Rough figures, taken from calculations and perturbed at random

Crystal	Case	Theory	Binding energy (positive if they attract) (Nb_Hf(+1) + H_i(-1) → Nb_Hf–H_i(0)) [eV]
monoclinic HfO2	H–Nb complex (H_i–Nb_Hf)	approximate hybrid DFT (HSE06)	0.69